Estimates for ideal, clean interfaces

Calculations on MoTe₂(0001) [P6₃/mmc] grown on KAuO₂(010) [Pmmm] with ML-r2SCAN+rVV10 yield a W_sep of 0.19 J/m². Calculations on Pm-3m LaSn3(100) on P63mc CdSe(10-10) with ML-r2SCAN+rVV10 (remark: this method failed a lab check: work of separation) yield a W_sep of 1 J/m². Calculations on Ti₂GaC(0001) [P6₃/mmc] grown on NbPd₃(001) [I4/mmm] with ML-r2SCAN+rVV10 yield a W_sep of 4.94 J/m². With ML-r2SCAN+rVV10, we obtain for Ti(0001) [P6₃/mmc] grown on Ti₈C₅(011̄5) [R3̄m] a W_sep of 4.33 J/m². With ML-r2SCAN+rVV10, we obtain for Fm-3m TaC(100) on P63/m Nb3S4(10-10) a W_sep of 1.85 J/m². Calculations on NiGe(001) [Pnma] grown on Nb₂Se(001) [C2/m] with ML-r2SCAN+rVV10 yield a W_sep of 1.37 J/m². With ML-r2SCAN+rVV10, we obtain for PtCoO₂(011̄2) [R3̄m] grown on MoP(0001) [P6̄m2] a W_sep of 3.84 J/m². Calculations on Ti₂O₃(112̄0) [R3̄c] grown on RuAl(100) [Pm3̄m] with ML-r2SCAN+rVV10 yield a W_sep of 3.59 J/m².